Surrogate-model predictions

## film of cubic Co2MnSi(111) on trigonal Nd2O3(0001)
estimated r²SCAN+rVV10 results
remark: this method failed a lab check: work of separation
work of separation: 2.3 J/m²

## V2C(110) (ζ-Fe2N type)/Al(111) interface
estimated r²SCAN+rVV10 results
remark: this method has passed no lab check, and failed one on pairs that react
work of separation: 3.9 J/m²

## film of orthorhombic NiGe(101) on orthorhombic Ca2SiO4(100)
estimated r²SCAN+rVV10 results
remark: this method failed a lab check: work of separation
work of separation: 0.8 J/m²

## film of orthorhombic ScSi(010) on cubic Nb3Au(111)
estimated r²SCAN+rVV10 results
work of separation: 3 J/m²

## film of cubic Ag(100) on cubic Ca(110)
estimated r²SCAN+rVV10 results
work of separation: 1.6 J/m²

## film of trigonal Ti3O(10-10) on cubic NiSi2(110)
estimated r²SCAN+rVV10 results
work of separation: 3 J/m²

## P-62m Pd2Si(10-10) on Pnma MoGe2(001)
estimated r²SCAN+rVV10 results
work of separation: 4 J/m²

## film of hexagonal Pd2Si(10-10) on tetragonal Nb4N5(100)
estimated r²SCAN+rVV10 results
work of separation: 2.2 J/m²

## film of rhombohedral Ni3Se2(01-12) on hexagonal Pt2Si3(0001)
estimated r²SCAN+rVV10 results
work of separation: 1 J/m²

## LaScO3(001) (orthorhombic perovskite type)/Ca(111) interface
estimated r²SCAN+rVV10 results
remark: this method failed a lab check: a work of adhesion's change between two substrates
work of separation: 1.2 J/m²

## film of hexagonal LaSeF(10-10) on rhombohedral NaYS2(10-14)
estimated r²SCAN+rVV10 results
work of separation: 0.7 J/m²

## film of cubic HoRh(111) on cubic ZrOS(100)
estimated r²SCAN+rVV10 results
remark: this method failed a lab check: work of separation
work of separation: 2.7 J/m²

## film of cubic ZnS(100) on hexagonal PbI2(0001) [4H polytype]
estimated r²SCAN+rVV10 results
work of separation: 0.2 J/m²

## film of tetragonal NbP(103) on hexagonal Nd(0001)
estimated r²SCAN+rVV10 results
work of separation: 2.8 J/m²

## film of cubic YbPd(111) on orthorhombic LaRh(010)
estimated r²SCAN+rVV10 results
work of separation: 2.2 J/m²

## film of hexagonal InN(0001)A on trigonal MgCl2(0001)
estimated r²SCAN+rVV10 results
work of separation: 0.2 J/m²

## P4/mmm NbRu(110) on P4/mbm Nb3B2(100)
estimated r²SCAN+rVV10 results
work of separation: 5.1 J/m²

## film of cubic PrHg(110) on tetragonal Si3Ge(110) [diamond structure (100)]
estimated r²SCAN+rVV10 results
remark: this method failed a lab check: work of separation
work of separation: 2.2 J/m²

## film of hexagonal Sc5Si3(0001) on hexagonal Os(0001)
estimated r²SCAN+rVV10 results
work of separation: 4.3 J/m²

## film of cubic NbO(100) on tetragonal Ba2CaWO6(001)
estimated r²SCAN+rVV10 results
remark: this method failed a lab check: work of separation
work of separation: 3.9 J/m²

## I4/mmm Ba2ZnN2(001) on Pbam PbZrO3(001)
estimated r²SCAN+rVV10 results
work of separation: 2.9 J/m²

## film of cubic VH2(111) on tetragonal FePt(101)
estimated r²SCAN+rVV10 results
work of separation: 3.1 J/m²

## film of cubic BaNbO3(110) on orthorhombic HfGeTe4(010)
estimated r²SCAN+rVV10 results
remark: this method failed a lab check: work of separation
work of separation: 1.3 J/m²

## Pnma PtSi(100) on Fm-3m Rh2P(110)
estimated r²SCAN+rVV10 results
work of separation: 2.9 J/m²

## film of cubic ZrW2(111) on orthorhombic Si2N2O(100)
estimated r²SCAN+rVV10 results
remark: this method failed a lab check: work of separation
work of separation: 3.9 J/m²

## film of cubic ScAl3(100) on tetragonal InGaAs2(100) [zincblende (110)]
estimated r²SCAN+rVV10 results
remark: this method failed a lab check: work of separation
work of separation: 1.4 J/m²

## Pm-3m YAg(100) on Fd-3m HfW2(110)
estimated r²SCAN+rVV10 results
work of separation: 3.7 J/m²

## Pnma PtSi(100) on I-42d CdGeAs2(100)
estimated r²SCAN+rVV10 results
remark: this method failed a lab check: work of separation
work of separation: 1.8 J/m²

## film of cubic Fe3Al(110) on cubic YbPd(110)
estimated r²SCAN+rVV10 results
work of separation: 2.4 J/m²

## film of tetragonal Nb5Ge3(211) on monoclinic TiO(001)
estimated r²SCAN+rVV10 results
work of separation: 2.9 J/m²

## film of cubic RbCl(100) on cubic Bi12GeO20(100)
estimated r²SCAN+rVV10 results
work of separation: 0.4 J/m²

## film of cubic V(110) on TaN(10-10) (P-62m)
estimated r²SCAN+rVV10 results
work of separation: 5.2 J/m²